ML-r2SCAN+rVV10 with HSE06 band edges gives Fd-3m Si(100) on Fm-3m LiI(100) a band offset CBM(Si) − CBM(LiI) of -1.9 eV.
ML-r2SCAN+rVV10 with HSE06 band edges gives the Sr3V2O8 (0001) [R-3m]/BaAu2O4 (112) [I41/a] heterojunction a band offset CBM(Sr3V2O8) − CBM(BaAu2O4) of 1.4 eV.